Estimated by a model fitted to DFT

Task: estimate the ML-r²SCAN+rVV10 result for a rhombohedral CuAlO2(01-12)/SnF4(001) junction.
Answer: work of separation 0.6 J m⁻²

Task: estimate the ML-r²SCAN+rVV10 result for a NbGe2(0001)/Zr3Al3C5(0001) junction.
Answer: work of separation 2.7 J m⁻²